compound & space group & system & theory & remark & result \\
\hline
Be5Zn7AsP7 & P-4m2, no. 115 & As vacancy (VAs), optimal growth conditions for forming the defect & ML-r2SCAN+rVV10 with HSE06 band edges & further charges may be stable & formation energy with Fermi level in mid gap 1.80 eV \\
K2(OH)Cl & P2_1/m, no. 11 & - & ML-r2SCAN+rVV10 & - & estimated band gap 4.65 eV \\
KZn3Ga4Ag9Sn & I41/amd & - & ML-BEEF-vdW & - & energy of formation -0.04 eV per atom \\
(010) antiferroelectric orthorhombic lead hafnate surface & - & - & an ML model of the study of adsorption in HSE06+D4 (starting from r2SCAN's structures) & - & adsorption energy of H by HSE06+D4 0.27 eV \\